A fitted model's guesses for possibly hypothetical materials.

According to ML-DFT-r2SCAN, Ba5Hg3 in P63/mcm has an unscreened Drude plasma frequency ħω_p of 1.9 eV.

At the ML-DFT-r2SCAN level, Ga2Pt4Sr in P42/mnm shows an unscreened Drude plasma frequency ħω_p of 4.6 eV.

At the ML-DFT-r2SCAN level, Mg3Ni4Zn in P4/mmm shows an unscreened Drude plasma frequency ħω_p of 5.4 eV.

At the ML-DFT-r2SCAN level, LaPdCuGe2 in I-4m2 shows an unscreened Drude plasma frequency ħω_p of 5.4 eV.

According to ML-r2SCAN+rVV10, Bi2ZnAgNi in P1 has an unscreened Drude plasma frequency ħω_p of 4.1 eV.

At the ML-DFT-r2SCAN level, Pd3Nb in I4/mmm shows an unscreened Drude plasma frequency ħω_p of 4.5 eV.

At the ML-DFT-r2SCAN level, Ir6Rh5Cr in Immm shows an unscreened Drude plasma frequency ħω_p of 6.3 eV.

At the ML-DFT-r2SCAN level, Sc6Ga2GePd3 in P4mm shows an unscreened Drude plasma frequency ħω_p of 3.7 eV.